At the ML-r2SCAN level, Ti4NSe5 [C2/m] shows an intraband plasma frequency of 2.17 eV.

According to ML-r2SCAN, Ta2NbW3 intermetallic [P-3m1, #164] has an intraband plasma frequency of 7.23 eV.

At the ML-r2SCAN+rVV10 level, the iron ruthenium sulfide Fe21Ru3S16 [P42/m, #84] shows an intraband plasma frequency of 0.84 eV.

At the ML-r2SCAN level, CoPdPtAu intermetallic [P4mm, #99] shows an intraband plasma frequency of 6.35 eV.

At the ML-r2SCAN level, the cobalt manganese phosphide CoMnP [Pnma, #62] shows an intraband plasma frequency of 2.14 eV.

At the ML-r2SCAN level, Ag2GaCaLiGe2 [Cm, #8] shows an intraband plasma frequency of 3.79 eV.

At the ML-r2SCAN level, USnTe [I4/mmm] shows an intraband plasma frequency of 2.57 eV.

At the ML-r2SCAN level, Ti12MnAl3 [P-6m2] shows an intraband plasma frequency of 1.88 eV.

According to ML-r2SCAN, Nb21Co3RhAu15 intermetallic [Immm, #71] has an intraband plasma frequency of 3.26 eV.

According to ML-r2SCAN, SrNi2Ga2 intermetallic [I4/mmm, #139] has an intraband plasma frequency of 4.97 eV.

According to ML-r2SCAN, Ge2Sb4Te3 [P-3m1] has an intraband plasma frequency of 1.80 eV.

According to ML-r2SCAN, Sr6RhIr intermetallic [C2/m, #12] has an intraband plasma frequency of 2.39 eV.

At the ML-r2SCAN level, Ba3MgAg3 [C2/m] shows an intraband plasma frequency of 2.21 eV.

At the ML-r2SCAN level, the barium palladium indium arsenide Ba2Pd4InAs3 [P-4m2, #115] shows an intraband plasma frequency of 3.87 eV.

According to ML-r2SCAN, Ca2AgAl7 [P-4m2] has an intraband plasma frequency of 4.13 eV.

According to ML-r2SCAN, CoFeMg4Se4S4 [Cmmm, #65] has an intraband plasma frequency of 1.86 eV.